# A fitted model's guesses (not calculations)

glassy Ga0.13As0.24S0.63 was studied in ML-r2SCAN+rVV10 (remark: a learned potential made the glass), where its Young's modulus equals 20.0 GPa.

Within ML-HSE06, interstitial Cr in Mo2Se3S (P3m1) (remark: further charges may be stable) is found to have a transition level above valence band (+1/0) of 0.94 eV.

YZrN2 (P4/mmm, #123) was studied in ML-PBEsol, where its resistivity at 300 K equals 12.4 μΩ cm.

the amorphous GexZr1−xO2 (x = 0.6)/4H-SiC insulator-semiconductor interface was studied in ML-r2SCAN with hybrid band edges (remark: a learned potential made the glass; this method failed a lab check), where its electron barrier equals 0.50 eV.

Within ML-r2SCAN, cubic double perovskite Sr2InSbO6 is found to have a hole mass of 1.78 m_e.

BiSiSe3 (P-31m, #162) was studied in ML-r2SCAN+D4, where its bulk modulus equals 24.1 GPa.

CsTlGa2Cl8 (Pca21, #29) was studied in ML-HSE06, where its predicted band gap equals 5.59 eV.

Yb2MnC4 (Ibam, #72) was studied in ML-r2SCAN, where its shear modulus equals 61 GPa.

Y5ScIn4 (P4/mmm, #123) was studied in ML-r2SCAN, where its plasma frequency equals 2.67 eV.

Within ML-r2SCAN+rVV10 with HSE06 band edges, the B vacancy (VB) in KRb9Mn4B3As9 (P3, #143) (remark: further charges may be stable) is found to have a transition level above valence band (0/-1) of 0.89 eV.

Within ML-r2SCAN+rVV10, Cd3Al2Ge3O12 (Ia-3d, #230) is found to have a mean electron mass of 0.30 electron masses.

Within ML-r2SCAN with HSE06 band edges, Ta3B4 on 6H-SiC(000-1) (remark: this method failed a lab check) is found to have an electron barrier of 0.68 eV.

TiCo7 (Fm-3m) was studied in ML-r2SCAN, where its shear modulus equals 78 GPa.

Within ML-r2SCAN, W2N (P63/mmc, #194) is found to have a mean linear thermal expansion at 300 K of 4.4 ppm/K.

crystalline YC on amorphous ZrO2 with 4.5 O/nm² between them was studied in ML-r2SCAN (remark: a learned potential made the glass; this method failed a lab check), where its effective work function equals 3.48 eV.

amorphous Al62Si38 oxynitride with 38% N was studied in ML-r2SCAN+rVV10 (remark: a learned potential made the glass), where its density equals 2.99 g/cm³.